| Compound | Space group | Theory | Frequency of the highest polar LO mode [cm⁻¹] |
|---|---|---|---|
| NaAlS2 | Pna21 | ML-r2SCAN | 516 |
| Sr3Cr2WO9 | P63/mmc | ML-r2SCAN+U and HSE06 | 834 |
| PdAsSe2 | Pnma | ML-r2SCAN and r2SCAN+rVV10 | 273 |
| CsLuHgSe3 | Cmcm | ML-r2SCAN and r2SCAN+rVV10 | 204 |
| Ti2CrO2(PO4)2 | P21/c | ML-r2SCAN+U and HSE06 | 1233 |
| AgGaSeS | I212121 | ML-r2SCAN+rVV10 and r2SCAN | 358 |
| Mg2CuAlO4 | P2/m | ML-r2SCAN and HSE06 | 835 |
| C6H12CaS14Ge2 | Pm | ML-r2SCAN and r2SCAN+rVV10 | 3178 |